Source of all values: a machine-learned model estimating the named method's output, not calculations or measurements. Some random noise has been added.

ML-estimated r2SCAN meta-GGA | In substituting for Si where VPt2 meets Si(110) (remark: an idealized interface) | interface segregation energy | -1.8 eV
ML-estimated r2SCAN meta-GGA puts the segregation energy for the a-TaYO4/Si(001) heterointerface hosting the S interstitial (remark: an idealized interface; a learned potential made the glass) at -3.2 eV.
The ML-estimated r2SCAN meta-GGA result for the dopant segregation energy of the Na interstitial at an interface site in the La5Si3/Si(001) stack (remark: an idealized interface) is -1.15 eV.
With ML-estimated r2SCAN meta-GGA, the segregation energy for one Fe atom in an interstitial position at the interface of Ta5Si3 on SiGe(001) (remark: an idealized interface) is -3.3 eV.
The ML-estimated r2SCAN+rVV10 relaxed separation work (lower of the values for leaving the impurity on the film or on the substrate) for Sn(100) on TiN(001) (rock salt structure) with 7.8e14 atoms/cm² of C between them (remark: this method has passed no lab check, and failed one on pairs that react) is 1.3 J/m^2.
According to ML-estimated HSE06 hybrid DFT, the pair binding energy for neutral pair from neutral constituents (positive if bound) for Au on Si's site next to interstitial Fe in zinc-blende SiGe (F-43m, an ordered alloy) equals 1.4 eV.
Applied to the interface between Au(111) and BaO(001) (rock salt structure) containing B at 1/4 monolayer coverage (remark: this method failed a lab check: a work of adhesion's change between two substrates), ML-estimated r2SCAN+rVV10 gives the relaxed adhesion energy (work per area to split the interface, minimized over which surface keeps the impurity) as about 2.3 J/m^2.
In the case of Sb_O-Se_O in tetragonal GeO2, the complex binding energy for neutral pair from neutral constituents (energy released on pairing) from ML-estimated HSE06 hybrid DFT is about 0.19 eV.
Q: What is the ML-estimated HSE06 hybrid DFT complex binding energy for neutral defects (positive means attraction) for Mo_i–Pd_i in α-SnO (P4/nmm, no. 129)? A: about 1.18 eV.
[ML-estimated r2SCAN meta-GGA] The relaxed adhesion energy (work per area to split the interface, minimized over which surface keeps the impurity) for RuO2(100) (rutile structure) coated with Au(111), with B at a coverage of 0.92 ML at the boundary (remark: not checked against measurements) is 0.47 J/m^2.
With the ML-estimated HSE06 hybrid DFT functional, the defect-defect binding energy for one Al atom adsorbed on the sheet paired with a single S vacancy at nearest-neighbour distance in 1L MoS2 (remark: all defects neutral) works out to 2.4 eV.
The pairing energy (positive means attraction) for neutral pair from neutral constituents obtained with ML-estimated HSE06 hybrid DFT for a vacancy–magnesium defect pair (Vac_{O}–Mg_{Al}) in rhombohedral LaAlO3 is 4.31 eV.
Based on ML-estimated r2SCAN meta-GGA, the interface segregation energy (referenced to the dopant inside the semiconductor, negative if the best interface site attracts it) for the LaSn3/Si(001) interface with the As-on-Si substitution (remark: an idealized interface) is estimated at -1.0 eV.
The value we adopt for the ML-estimated r2SCAN meta-GGA relaxed separation energy per unit area of the Al(111)/Nb-terminated NbB2(0001) (aluminium diboride structure) junction incorporating 1.7 atoms of C per square nanometre (remark: not checked against measurements) is 3.76 J/m^2.
If ML-estimated HSE06 hybrid DFT is used for a vacant site bordered by two N and one Sn in substitutional positions in Si, the resulting total binding energy (energy released on assembling the neutral cluster from isolated neutral defects) is about 5.6 eV.
